ML-r²SCAN gives GeSi15Ti16(221) surface in P-42m a specific surface energy of 1.85 J m-2.

ML-r2SCAN+rVV10 gives Bi2GeS2(100) surface in Pnma a specific surface energy of 0.28 J m-2.

ML-r²SCAN gives the (10-12) surface of Ta3IrC2 in P63/mmc a specific surface energy of 2.53 J m-2.

ML-r²SCAN gives the (113) surface of TiTa2Mo3 in P4/mmm a specific surface energy of 2.87 J m-2.